Machine-learning estimates, not calculations

formula	theory	remark	ideal work of separation [J/m²]
hexagonal Ho(10-10)/tetragonal PbTiO3(100) interface	estimated r2SCAN+rVV10	this method failed a lab check: work of separation	2.83
orthorhombic Pt2Ge3(100)/cubic Ti3AlN(110) interface	estimated r2SCAN+rVV10	-	4.63